The numbers that follow are not calculations or measurements: all are machine-learned estimates of what the specified method would give. Some random noise has been added.

This section concerns the Li_i defect trapped by a vacancy decorated with four N on adjacent substitutional sites in Ge (Fd-3m), whose sequential binding energy (energy with which the preformed neutral cluster holds one further neutral interstitial) in ML-predicted HSE06 is about 2.0 eV.
Entry for a vacant site bordered by one S and two C in substitutional positions in Ge (Fd-3m) (remark: all defects neutral): ML-predicted HSE06 total vacancy-dopant binding energy = about 2.59 eV.
Checked the ML-predicted HSE06 pair dissociation energy (energy needed to split the neutral pair into isolated neutral defects) for the Al interstitial and an interstitial S atom in adjacent positions in the germanium lattice and got 1.3 eV.
The table lists the ML-predicted HSE06 pair binding energy (energy of the isolated neutral defects minus that of the neutral pair) for an extra Cr atom between lattice sites directly beside substitutional La on the Si site in SiGe (F-43m) as 1.8 eV.
If ML-predicted HSE06 is used for the first-neighbour pair formed by the Sc interstitial and Se occupying one Ge site in SiGe, ordered as zinc blende (the real alloy is random), the resulting binding energy (neutral pair relative to its separate neutral parts, positive if bound) is about 1.1 eV.
Note on B on the Si sublattice immediately neighbouring Ta at an interstitial site in silicon: pair binding energy (energy of the isolated neutral defects minus that of the neutral pair) with ML-predicted HSE06 is 1.4 eV.
Turning to the defect in silicon made by adding Mo at an interstitial site to a single C4V defect, the ML-predicted HSE06 interstitial detachment energy (cost of moving the added interstitial far from the cluster, all species neutral) amounts to 2.3 eV.
ML-predicted HSE06 | the nearest-neighbour configuration of the Zn interstitial and one Cu atom in an interstitial position in SiGe, ordered as zinc blende (the real alloy is random) | binding energy (drop in energy from two distant neutral defects to one neutral pair) | 0.7 eV
The predicted trap binding energy (last interstitial only, all species neutral, positive if trapped) for the SnV complex in Ge (Fd-3m) after capturing Ta at an interstitial site, using ML-predicted HSE06, is 2.61 eV.
